# Learned estimates of DFT results for real and hypothetical materials

[ML-r2SCAN and PBEsol+U] orthorhombic GeOS2Sr [No. 19]: maximum longitudinal piezoelectric voltage coefficient = 28 mV m/N
[ML-hybrid DFT (HSE06)] orthorhombic Li2O2Pd [No. 71], substitutional tellurium impurity at the oxygen site (Te_O) (remark: further charges may be stable): (0/-) CTL below the CBM = 0.5 eV
[ML-DFT (r2SCAN)] tetragonal Co4Ge2Sc [No. 136]: atomization energy per atom = 4.6 eV per atom
[ML-DFT (r2SCAN)] monoclinic GaMn4Sr4 [No. 12]: elastic constant C44 = 19 GPa
[ML-DFT (r2SCAN)] hexagonal Hf3Rh15Ru5Sc [No. 191]: unscreened Drude plasma energy = 4.0 eV
[ML-DFT (r2SCAN)] TiIrSn [Cm]: pressure coefficient of the band gap dE_g/dP = 0 meV/GPa
[ML-r2SCAN+rVV10 with HSE06 band edges] Na2Te (111) with a Nd (0001) overlayer (remark: this method failed a lab check; 4f levels left out): ΦBp = 2.7 eV
[ML-DFT (r2SCAN)] orthorhombic LaNbO4 [No. 52]: elastic constant C66 = 43 GPa
[ML-DFT (r2SCAN)] YTi2N3 [I4/mmm]: longitudinal speed of sound = 8.8 km/s
[ML-DFT (r2SCAN)] orthorhombic AuRh5Sc6 [No. 65]: N(EF) including spin-orbit coupling = 0.50 per eV per atom
[ML-DD-r2SCANH with spin-orbit coupling] monoclinic AlTe (aluminum monotelluride) [No. 12]: DD-r²SCANH direct–fundamental gap difference Eg,dir − Eg = 0.24 eV
[ML-DFT (r2SCAN)] orthorhombic AgFe3Y4 [No. 25]: quasi-static Q_LSPR (−ε1/ε2) at 633 nm = 0.1
[ML-DFT (r2SCAN)] VAu2Cu4 [P42/mnm]: imaginary part of the dielectric constant due to interband transitions at 3 eV = 13
[ML-DFT (r2SCAN)] orthorhombic CuSrZn2 [No. 63]: Debye temperature TD = 243 K
[ML-r2SCAN+rVV10 shifted to the HSE06 gap] tetragonal AsBa2BiCa2Se [No. 107]: n⊥c (λ = 589 nm) = 3.6
[ML-DFT (r2SCAN)] cubic C7Hf8 [No. 225], neutral vacant carbon site (Va_C), C-rich limit: change in net magnetic moment = 0.0 Bohr magnetons